Estimated by a model fitted to DFT

Formula; Case; Method; Migration barrier [eV]
wurtzite gallium nitride; migration of the manganese interstitial, neutral; surrogate r²SCAN; 0.9
zinc-blende boron nitride; migration of the cadmium interstitial, +1 charge state; estimated r²SCAN; 1.25